Within ML-HSE06 + SOC, the GaAs₁₋ₓSbₓ (x = 0.5)–In₀.₁₂₅Ga₀.₈₇₅As₀.₈₇₅Sb₀.₁₂₅ heterointerface, (001) orientation, at the in-plane lattice constant of InP (remark: this method failed a lab check) is found to have a ΔE_c (In₀.₁₂₅Ga₀.₈₇₅As₀.₈₇₅Sb₀.₁₂₅ relative to GaAs₀.₅Sb₀.₅) of -0.33 eV. Neutral V(Sb) in orthorhombic Sc₅Si₂Sb₂ in Cmce, orthorhombic (Sb-rich) was studied in ML-r2SCAN+rVV10, where its energy of formation equals 3.76 eV. Within ML-HSE06 + SOC, the Ge₁₋ₓSnₓ (x = 0.09375)–AlₓGa₁₋ₓAs (x = 0.125) heterointerface, (110) orientation, at the in-plane lattice constant of InAs (remark: this method failed a lab check) is found to have a ΔE_c (Al₀.₁₂₅Ga₀.₈₇₅As relative to Ge₀.₉₀₆₂₅Sn₀.₀₉₃₇₅) of 0.22 eV. Within ML-r2SCAN+rVV10, the cubic SrHg(100)/cubic LaSb(100) interface, fit 2 (remark: this method failed a lab check) is found to have a work of separation of 1.03 J/m^2. Within ML-r2SCAN+rVV10, the tetragonal Hf₂Si(001)/monoclinic As₂Se₃(010) interface (remark: this method failed a lab check) is found to have a work of separation of 3.14 J/m^2. Within ML-GW (G0W0 from r2SCAN), hexagonal thallium manganese phosphide (TlMnP) in P6₃mc, hexagonal is found to have an estimated band gap of 0.34 eV. Within ML-r2SCAN, triclinic TaNb₁₀SiB₂Ru₁₀ in P1̄, triclinic is found to have a formation energy from the elements of -0.44 eV atom⁻¹. Within ML-r2SCAN, tetragonal intermetallic Zr₂VBi in I4/mcm, tetragonal is found to have an estimated band gap of 0.00 eV. tetragonal lutetium tellurate in P4₂/mnm, tetragonal was studied in ML-r2SCAN, where its ion-clamped dielectric constant (r²SCAN) equals 3.85. rock-salt LiH(100) on top of rhombohedral RbErS₂(101̄4) was studied in ML-r2SCAN+rVV10 with HSE06 band edges (remark: 4f levels left out), where its ΔE_v (LiH relative to RbErS₂) equals 0.01 eV. Within ML-r2SCAN, neutral V(Sb) in rhombohedral Ba₂Sb₁₅O₃₂ in R3̄, rhombohedral (Sb-rich) is found to have an energy of formation of 2.70 eV. trigonal tantalum titanium gallium selenide (Ta₅Ti₂Ga₃Se₁₀) in P3m1, trigonal was studied in ML-r2SCAN+rVV10, where its formation energy from the elements equals -0.85 eV atom⁻¹. The (102) surface of AgZn2AlTe4 in I-42m (from the bulk band edges) was studied in ML-HSE06, where its IP equals 5.63 eV. monoclinic potassium cesium indium phosphide (K₂CsInP₂) in C2, monoclinic was studied in ML-HSE06, where its static dielectric constant ε_0 equals 12.5. Beᵢ in orthorhombic mercury beryllium telluride (HgBeTe₂) in Pna2₁, orthorhombic was studied in ML-DD-RSH-CAM (remark: further charges may be stable), where its (+/0) donor level above the valence band equals 1.26 eV. Pm-3n V3Sb(110) on Fm-3m YSb(100) was studied in ML-r2SCAN+rVV10 (remark: this method failed a lab check), where its work of separation equals 2.81 J/m^2.